## a-Al0.5Ca0.5O0.76N0.33 on a monolayer MoSe2 substrate
ML-r2SCAN with hybrid band edges results
remark: a learned potential made the glass; this method failed a lab check
electron barrier height: 2.26 eV

## TiRe2O6 [P-31m]
ML-r2SCAN results
predicted energy gap: 0.00 eV

## In1 Pt3 [Pmmn, no. 59], (100)-oriented surface
ML-r2SCAN results
electron work function: 5.06 eV

## Cu1 Nb2 Pd3 [P4/mmm, no. 123], paired Cu-on-Pd and Pd-on-Cu antisites, charge: 0
ML-r2SCAN results
defect formation energy E_form of a closely spaced antisite pair: 0.06 eV

## Mn2 O6 Ra1 Sr1 [P63/mmc, no. 194]
ML-r2SCAN+U results
hole effective mass m_p*: 2.86 m_0

## Pt2B(0001) on top of CuRhO2(01-12)
ML-r2SCAN+rVV10 results
remark: this method failed a lab check
work of separation: 2.25 J/m^2

## O8 Pd3 Sb2 [P-1, no. 2], (131)-oriented surface
ML-r2SCAN results
surface energy per unit area: 0.89 J/m^2

## Br8 Rb6 Sr1 [Fm-3m, no. 225]
ML-r2SCAN+rVV10 results
hole effective mass m_p*: 7.2 m_0

## K5 O4 Sc5 Se6 [P-1, no. 2], T/K = 300
ML-r2SCAN+rVV10 results
isotope-pure lattice thermal conductivity (LTC): 1.60 W/mK

## Tl3GaSe3 [P213], neutral Tl vacancy, Tl-rich
ML-r2SCAN+rVV10 results
formation energy: 1.50 eV

## C18H15NO6 [P-1, no. 2]
ML-r2SCAN+rVV10 results
bulk modulus: 15.3 GPa

## Ba2 S5 Y2 [P2/m, no. 10], (001)-oriented surface, from the bulk band edges
ML-r2SCAN+rVV10 results
IP: 4.00 eV